1. AgInF6 in #2, 300 K: ML-r²SCAN isotopically pure lattice thermal conductivity 3.8 W/m-K
2. AlxGa1−xAs (x = 0.1875)/AlP heterojunction, (001) orientation, at the in-plane lattice constant of Al0.8125Ga0.1875P: ML-HSE06 + spin-orbit coupling (remark: this method failed a lab check) CBM of the second layer relative to the first layer -0.57 eV
3. Ga2AlS3 in C2/m: ML-r2SCAN+D4 formation energy -0.85 eV atom⁻¹
4. Tl3GaF6 in #148: ML-r²SCAN B_0 30.7 GPa
5. oxygen in rhodium at 750 K: ML-r²SCAN intergranular segregation free energy -1.14 eV
6. YSc3Cd12Ir3Pb9 in #9: ML-r²SCAN elastic shear modulus 26.2 GPa
7. rhombohedral Al2O3(11-23) on cubic Rb2SnCl6(100): ML-r2SCAN+rVV10 with HSE06 band edges VBM of the film relative to the substrate 0.68 eV
8. CdZnSe2 in P-4m2, Al on Zn's site: ML-r2SCAN+rVV10 with HSE06 band edges (remark: further charges may be stable) trap level E_t − E_v (+1/0) 1.82 eV
9. C26H36N4O8Zn in #2: ML-r2SCAN+rVV10 effective mass (holes) 12.4 mₑ
10. RbHfF5 in #64, samarium on the hafnium site (Sm_Hf): ML-DD-RSH-CAM (remark: further charges may be stable; 4f levels left out) trap level E_t − E_v (0/-1) 3.77 eV
11. CaBiO3 in #62: ML-r²SCAN formation energy -1.94 eV atom⁻¹
12. Sn2NiAl3 in #15: ML-r²SCAN predicted band gap 0.00 eV
13. Ag2BiAsS4 (110) in #74, from the bulk band edges: ML-r²SCAN ionization energy 4.67 eV
14. Ca8ZrTi15O40 in #8: ML-r²SCAN formation energy -3.41 eV atom⁻¹
15. BaCa(Te2)2 (10-1) in #5: ML-r²SCAN ionization energy 4.59 eV
16. Re in Cu at 500 K: ML-r²SCAN intergranular segregation free energy -0.26 eV